Approximate values from a learned model (not calculations).

ML-r2SCAN run on WNi2Ir [Pmmn] finished: estimated energy gap = 0.00 eV
ML-r2SCAN+rVV10 run on Ca6Ba2PS [P21/c] finished: estimated energy gap = 0.00 eV